Surrogate-model predictions

We ran ML-HSE06 on a C_i interstitial beside In substituting for Hf in monoclinic HfO2 and found that its binding energy (positive if they attract) (In_Hf(-1) + C_i(-3) → In_Hf–C_i(-4)) is -0.39 eV.